Predictions of a model fitted to DFT for real and hypothetical materials (not simulated directly)

Formula	Symmetry	Theory	Shear modulus μ [GPa]
CuBa2Ge2Si	Fmmm	ML-r²SCAN	41.1